Compound & Space group & Case & Theory & Work function φ [eV] \\
\hline
Pt2Au2ZrO5 & R3m & (11-20) surface & ML-DFT-r2SCAN & 5.24 \\
Al$_{3}$ZnSr (131) & Cmcm & - & ML-DFT-r2SCAN & 3.75 \\
Pt5P2 & C2/c & (20-1) surface & ML-r2SCAN+rVV10 & 5.30 \\
RhZr (110) & Pm-3m & - & ML-DFT-r2SCAN & 3.81 \\
W$_{3}$Si$_{4}$ (110) & I4/mmm & - & ML-DFT-r2SCAN & 4.41 \\
Bi$_{2}$Pd (113) & P4/mmm & - & ML-DFT-r2SCAN & 4.04 \\
W3Ti & Pm-3n & (210) surface & ML-DFT-r2SCAN & 4.32 \\
CaAu2Al3 & P6/mmm & (11-21) surface & ML-DFT-r2SCAN & 4.12 \\